Estimated by a model fitted to DFT

| crystal | method | remark | W$_{sep}$ [J/m2] |
|---|---|---|---|
| Pm-3m TaIr3(110) on Fd-3m Si(110) | surrogate r2SCAN+rVV10 | this method failed a lab check: work of separation | 5.1 |
| P63/mmc Ti(0001) on Cmc21 K2Se3(100) | surrogate r2SCAN+rVV10 | this method failed a lab check: work of separation | 3.2 |
| NdGa$_2$(10-12)/Al(111) | surrogate r2SCAN+rVV10 | - | 1.9 |
| P4/nmm BaHCl(001) on Cmcm CaSO4(010) | surrogate r2SCAN+rVV10 | - | 0.2 |
| Ti$_2$GaC(0001)/Si(100) | surrogate r2SCAN+rVV10 | this method failed a lab check: work of separation | 3.9 |
| Fm-3m LiI(100) on I-42d ZnSnSb2(100) | surrogate r2SCAN+rVV10 | - | 0.2 |
| CoPt(001)/NbSi$_2$(10-11) | surrogate r2SCAN+rVV10 | - | 4.4 |
| Pt(111)/BiNbO$_4$(010) | surrogate r2SCAN+rVV10 | this method failed a lab check: work of separation | 0.8 |